Machine-learning estimates, not calculations

{"formula": "TiSi2(001) (Fddd)/UO3(110) (Pm-3m) junction", "xc": "ML-estimated r2SCAN+rVV10", "remark": "this method failed a lab check: work of separation", "work of separation [J/m²]": 1.93}
{"formula": "PdSi(101) (Pnma)/SrCO3(100) (Pnma) junction", "xc": "ML-estimated r2SCAN+rVV10", "remark": "this method failed a lab check: work of separation", "work of separation [J/m²]": 0.66}
{"formula": "ThN(111) (Fm-3m)/Be(0001) (P6_3/mmc) junction", "xc": "ML-estimated r2SCAN+rVV10", "work of separation [J/m²]": 3.19}
{"formula": "Zn(0001) (P6_3/mmc)/CsCuO(110) (Cmcm) junction", "xc": "ML-estimated r2SCAN+rVV10", "remark": "this method failed a lab check: work of separation", "work of separation [J/m²]": 0.34}
{"formula": "TiO2(112) (I4_1/amd)/Rh2O3(100) (Pbcn) junction", "xc": "ML-estimated r2SCAN+rVV10", "work of separation [J/m²]": 2.03}
{"formula": "Pt(100) (Fm-3m)/BaCu2O2(001) (I4_1/amd) junction", "xc": "ML-estimated r2SCAN+rVV10", "remark": "this method failed a lab check: work of separation", "work of separation [J/m²]": 1.86}
{"formula": "WSi2(001) (I4/mmm)/ScAl3(100) (Pm-3m) junction", "xc": "ML-estimated r2SCAN+rVV10", "work of separation [J/m²]": 2.83}
{"formula": "PdHg(101) (P4/mmm)/AlSb(110) (F-43m) junction", "xc": "ML-estimated r2SCAN+rVV10", "remark": "this method failed a lab check: work of separation", "work of separation [J/m²]": 1.23}
{"formula": "Re(0001) (P6_3/mmc)/Cu2GeTe3(101) (Imm2) junction", "xc": "ML-estimated r2SCAN+rVV10", "work of separation [J/m²]": 2.44}
{"formula": "ZrB2(0001) (P6/mmm)/Ti3AlC2(0001) (P6_3/mmc) junction", "xc": "ML-estimated r2SCAN+rVV10", "work of separation [J/m²]": 8.59}
{"formula": "RuAl(110) (Pm-3m)/Mo2GaC(10-10) (P6_3/mmc) junction", "xc": "ML-estimated r2SCAN+rVV10", "work of separation [J/m²]": 2.78}
{"formula": "YSi(111) (Cmcm)/NbTe4(110) (P4/mcc) junction", "xc": "ML-estimated r2SCAN+rVV10", "work of separation [J/m²]": 1.24}
{"formula": "KInTe2(110) (I4/mcm)/Hf2N2S(01-11) (P-3m1) junction", "xc": "ML-estimated r2SCAN+rVV10", "work of separation [J/m²]": 0.42}
{"formula": "Ga(001) (Cmce)/BN(0001) (P6_3/mmc) junction", "xc": "ML-estimated r2SCAN+rVV10", "remark": "this method failed a lab check: work of separation", "work of separation [J/m²]": 0.37}
{"formula": "VNi3(001) (I4/mmm)/NdZn(110) (Pm-3m) junction", "xc": "ML-estimated r2SCAN+rVV10", "work of separation [J/m²]": 3.36}
{"formula": "CuAl2(110) (I4/mcm)/CdSe(10-10) (P6_3mc) junction", "xc": "ML-estimated r2SCAN+rVV10", "remark": "this method failed a lab check: work of separation", "work of separation [J/m²]": 0.96}
{"formula": "Fm-3m TaN(100) on P63/mmc NiSb(10-10)", "xc": "ML-estimated r2SCAN+rVV10", "work of separation [J/m²]": 1.43}
{"formula": "P4/nmm AcOCl(001) on Fm-3m BaF2(110)", "xc": "ML-estimated r2SCAN+rVV10", "work of separation [J/m²]": 0.55}
{"formula": "TaO2(110) (P4_2/mnm)/ZnAl2S4(100) (Fd-3m) junction", "xc": "ML-estimated r2SCAN+rVV10", "remark": "this method failed a lab check: work of separation", "work of separation [J/m²]": 1.47}
{"formula": "Nb5Te4(110) (I4/m)/GdGaO3(001) (Pnma) junction", "xc": "ML-estimated r2SCAN+rVV10", "remark": "this method failed a lab check: work of separation", "work of separation [J/m²]": 0.97}
{"formula": "Ti3O(10-11) (P-31c)/TiGa3(001) (I4/mmm) junction", "xc": "ML-estimated r2SCAN+rVV10", "work of separation [J/m²]": 3.5}
{"formula": "In(110) (I4/mmm)/ZnF2(101) (P4_2/mnm) junction", "xc": "ML-estimated r2SCAN+rVV10", "remark": "this method failed a lab check: work of separation", "work of separation [J/m²]": 0.49}
{"formula": "P63/mmc Nb2AlC(10-10) on R-3m CuRhO2(10-14)", "xc": "ML-estimated r2SCAN+rVV10", "remark": "this method failed a lab check: work of separation", "work of separation [J/m²]": 3.6}
{"formula": "Zr3AlN(010) (Cmcm)/Pt2Si(101) (I4/mmm) junction", "xc": "ML-estimated r2SCAN+rVV10", "work of separation [J/m²]": 4.21}